Estimates for ideal, clean interfaces

ML-estimated r2SCAN+rVV10 gives Co2B(101) deposited on TaB(001) a work of separation of 4.21 J/m².
ML-estimated r2SCAN+rVV10 predicts that Nb3Pt(111) deposited on Ir3Si(001) has a work of separation of 5.34 J/m².